Fm-3m GeTe(100) on P-4m2 InGaAs2(100) [zincblende (110)], fit 2 by ML-r2SCAN+rVV10 (remark: this method failed a lab check) -> ideal work of separation (W_sep) 0.61 J/m2
CaSO4(100) on top of BaS3(001) by ML-r2SCAN+rVV10 (remark: this method failed a lab check) -> ideal work of separation (W_sep) 0.36 J/m2
ZnSe(110) on top of CuAl2(110) by ML-r2SCAN+rVV10 (remark: this method failed a lab check) -> ideal work of separation (W_sep) 1.01 J/m2
P4/mmm MnPd(110) on P2/c Lu2WO6(100) by ML-r2SCAN+rVV10 (remark: this method failed a lab check) -> ideal work of separation (W_sep) 1.37 J/m2
I4/mmm Ba2SnO4(001) on P63/mmc Ti3AlC2(0001) by ML-r2SCAN+rVV10 (remark: this method failed a lab check) -> ideal work of separation (W_sep) 1.83 J/m2
P-6m2 MoC(10-11) on Pmn21 AgCd2GaS4(100) by ML-r2SCAN+rVV10 (remark: this method failed a lab check) -> ideal work of separation (W_sep) 1.89 J/m2
Pd3S(001) on top of ScAlN2(110) [wurtzite (10-10)] by ML-r2SCAN+rVV10 (remark: this method failed a lab check) -> ideal work of separation (W_sep) 2.07 J/m2
MgTiO3(01-12) on top of Ba3MgNb2O9(01-11) by ML-r2SCAN+rVV10 (remark: this method failed a lab check) -> ideal work of separation (W_sep) 2.31 J/m2
Im-3m Nb(100) on P42/mnm MgF2(101), fit 2 by ML-r2SCAN+rVV10 (remark: this method failed a lab check) -> ideal work of separation (W_sep) 0.89 J/m2
PtSi(100) on top of Nd2O2Te(103), lattice match 4 by ML-r2SCAN+rVV10 (remark: this method failed a lab check) -> ideal work of separation (W_sep) 1.55 J/m2
VB2(10-12) on top of Rb2PtS2(001) by ML-r2SCAN+rVV10 (remark: this method failed a lab check) -> ideal work of separation (W_sep) 0.75 J/m2
KZnF3(100) on top of ε-GaSe(0001) by ML-r2SCAN+rVV10 (remark: this method failed a lab check) -> ideal work of separation (W_sep) 0.39 J/m2
YMg(111) on top of InSe(0001) [P-6m2] by ML-r2SCAN+rVV10 (remark: this method failed a lab check) -> ideal work of separation (W_sep) 2.57 J/m2
FeRh(111) on top of Cu2ZnSnS4(001), lattice match 2 by ML-r2SCAN+rVV10 (remark: this method failed a lab check) -> ideal work of separation (W_sep) 2.68 J/m2
Ta2B(101) on top of Sc2Si2O7(010) by ML-r2SCAN+rVV10 (remark: this method failed a lab check) -> ideal work of separation (W_sep) 2.11 J/m2
YH2(111) on top of CuInSe2(101) by ML-r2SCAN+rVV10 (remark: this method failed a lab check) -> ideal work of separation (W_sep) 1.34 J/m2
C2/m NbSb2(10-1) on Fm-3m Cu(110), fit 3 by ML-r2SCAN+rVV10 (remark: this method failed a lab check) -> ideal work of separation (W_sep) 1.84 J/m2
W2C(101) on top of CaCd2As2(0001) by ML-r2SCAN+rVV10 (remark: this method failed a lab check) -> ideal work of separation (W_sep) 2.37 J/m2
tetragonal BaTiO3(110) on top of ZnAs2(100) by ML-r2SCAN+rVV10 (remark: this method failed a lab check) -> ideal work of separation (W_sep) 0.72 J/m2
R-3 Mo3Te4(01-12) on Fd-3m MgAl2O4(100), fit 2 by ML-r2SCAN+rVV10 (remark: this method failed a lab check) -> ideal work of separation (W_sep) 0.88 J/m2
HfN(100) on top of ZnTe(110) by ML-r2SCAN+rVV10 (remark: this method failed a lab check) -> ideal work of separation (W_sep) 1.05 J/m2
Ca(100) on top of Ag2O(100), lattice match 3 by ML-r2SCAN+rVV10 (remark: this method failed a lab check) -> ideal work of separation (W_sep) 4.67 J/m2
GaS(0001) on top of Y2SiO5(11-1) by ML-r2SCAN+rVV10 (remark: this method failed a lab check) -> ideal work of separation (W_sep) 0.35 J/m2
Ni2In3(01-11) on top of ZnAs(100) by ML-r2SCAN+rVV10 (remark: this method failed a lab check) -> ideal work of separation (W_sep) 1.19 J/m2
F-43m CdS(110) on P-3m1 Ge2As2Te5(0001) by ML-r2SCAN+rVV10 (remark: this method failed a lab check) -> ideal work of separation (W_sep) 0.31 J/m2
Yb3Si5(10-11) on top of CdP2(100) by ML-r2SCAN+rVV10 (remark: this method failed a lab check) -> ideal work of separation (W_sep) 1.22 J/m2
Sn(100) on top of ZrN(100) by ML-r2SCAN+rVV10 (remark: this method failed a lab check) -> ideal work of separation (W_sep) 1.41 J/m2
YGe(010) on top of NiSi(111) by ML-r2SCAN+rVV10 (remark: this method failed a lab check) -> ideal work of separation (W_sep) 2.74 J/m2
Pm-3m CoAl(110) on P-3m1 Ta2C(0001) by ML-r2SCAN+rVV10 (remark: this method failed a lab check) -> ideal work of separation (W_sep) 5.11 J/m2
LaPt2(111) on top of KF(100), lattice match 2 by ML-r2SCAN+rVV10 (remark: this method failed a lab check) -> ideal work of separation (W_sep) 0.68 J/m2
R3m NiS(10-11) on Fm-3m LaHg3(111) by ML-r2SCAN+rVV10 (remark: this method failed a lab check) -> ideal work of separation (W_sep) 1.82 J/m2
P6/mmm TaB2(10-11) on Pbca HfO2(010) by ML-r2SCAN+rVV10 (remark: this method failed a lab check) -> ideal work of separation (W_sep) 1.80 J/m2